In place of calculations or measurements, all entries below give a machine-learned model's estimate of what the named method would yield. Some random noise has been added.

With exchange and correlation described by ML-estimated r²SCAN, the relaxed separation work (lower of the values for leaving the impurity on the film or on the substrate) for an interface holding 9.8e14 boron atoms per square centimetre between Cr(110) and anti-CdI2-type Ta2C(0001) (remark: not checked against measurements) is 5.93 J m-2.
This section concerns the Au(001)/TaN-terminated ε-Fe2N-type Ta2N(10-11) interface with a sheet density of 4.9e14 magnesium atoms per cm² (remark: this method has passed no lab check, and failed one on pairs that react), whose separation energy per unit area (after relaxation, impurity kept on the side that minimizes the energy) in ML-estimated r2SCAN+rVV10 is 2.5 J m-2.
The ML-estimated r²SCAN functional places the interfacial work of separation for a layer of Cd(0001) on a substrate of scheelite-type BaWO4(001) with 0.20 ML of oxygen sandwiched between them (remark: not checked against measurements) at 0.1 J m-2.
What does ML-estimated r²SCAN give for the relaxed separation energy per unit area of an interface holding fluorine at 0.20 monolayer coverage between Ta(110) and orthorhombic perovskite-type YAlO3(100) (remark: not checked against measurements)? about 1.79 J m-2.
For reference, the ML-estimated r2SCAN+rVV10 relaxed work of separation (impurity left on the energetically preferred surface) for Si3N4(0001) (β-silicon nitride type) coated with Ni(111), with a sheet density of 1.2e15 oxygen atoms per cm² at the boundary (remark: this method failed its lab check) is about 1.59 J m-2.
ML-estimated r²SCAN | a film of Pd(001) on wolframite-type InTaO4(-111) with 8.4 atoms/nm² of magnesium at the interface (remark: not checked against measurements) | work of separation | about 1.9 J m-2
For an interface holding nitrogen at a coverage of 0.33 ML between Cr(110) and anti-CdI2-type Ta2C(01-12) (remark: not checked against measurements), the ML-estimated r²SCAN relaxed work of separation (cost per unit area of detaching the film, with the impurity on the more favourable face) is 3.8 J m-2.
According to ML-estimated r2SCAN+rVV10, the interfacial work of separation for an overlayer of Cu(111) on bixbyite-type Y2O3(110) with nitrogen at 11.4 atoms per nm² at the buried interface (remark: this method failed a lab check: a work of adhesion's change between two substrates) equals 0.3 J m-2.
The value we adopt for the ML-estimated r2SCAN+rVV10 relaxed adhesion energy (work per area to split the interface, minimized over which surface keeps the impurity) of a layer of NiAl(110) on a substrate of rock salt-type HfN(001) with 8.7e14 atoms/cm² of chlorine sandwiched between them (remark: this method has passed no lab check, and failed one on pairs that react) is 0.3 J m-2.
Result for an interface holding 1.3e15 atoms/cm² of carbon between Ce(111) and delafossite-type PtCoO2(11-20) (remark: not checked against measurements), ML-estimated r²SCAN level, work of adhesion (energy per area to part the interface into relaxed surfaces, leaving the impurity where the energy is lower): about 1.6 J m-2.
If you need the film-substrate work of separation (including relaxation, with the impurity remaining on the surface where it is more stable) for the Al(001)-on-rock salt-type HfC(110) interface carrying 0.17 ML of fluorine (remark: not checked against measurements), ML-estimated r²SCAN gives 3.0 J m-2.
Based on ML-estimated r²SCAN, the separation energy per unit area (after relaxation, impurity kept on the side that minimizes the energy) for the interface between Cr(110) and TiO2(100) (rutile type) containing 1.1e15 silicon atoms per square centimetre (remark: not checked against measurements) is estimated at about 1.27 J m-2.
For an overlayer of Ni(001) on TiO2-terminated cubic perovskite-type SrTiO3(001) with 2.6 atoms/nm² of hydrogen at the buried interface (remark: this method failed a lab check: a work of adhesion's change between two substrates), the ML-estimated r2SCAN+rVV10 relaxed separation energy per unit area is 1.7 J m-2.
The entry for HfO2(-111) (baddeleyite type) covered first with chlorine at a dose of 1.4e15 cm^-2 and then with Ni(001) (remark: this method failed a lab check: a work of adhesion's change between two substrates) records the ML-estimated r2SCAN+rVV10 relaxed separation energy per unit area as about 0.83 J m-2.
The ML-estimated r²SCAN prediction for the relaxed separation work (lower of the values for leaving the impurity on the film or on the substrate) of a film of Ru(0001) on tugarinovite-type MoO2(010) with 11.2 atoms/nm² of chlorine at the interface (remark: not checked against measurements) is about 0.5 J m-2.
Question: For a film of CuAu(101) on Si-terminated X1 oxyorthosilicate-type La2SiO5(010) with 0.80 ML of fluorine at the interface (remark: this method failed a lab check: a work of adhesion's change between two substrates), what is the work of separation after relaxation in ML-estimated r2SCAN+rVV10? Answer: 1.32 J m-2.
For the W(110)/Si-terminated 312 MAX-type Ti3SiC2(0001) stack with 7.4 atoms of oxygen per square nanometre between the layers (remark: not checked against measurements), the ML-estimated r²SCAN relaxed work of adhesion is 1.7 J m-2.
Applied to Sb(0001) deposited over oxygen at 2.17 monolayer coverage on B-terminated aluminium diboride-type ScB2(11-21) (remark: this method has passed no lab check, and failed one on pairs that react), ML-estimated r2SCAN+rVV10 gives the work of separation after relaxation as 0.2 J m-2.
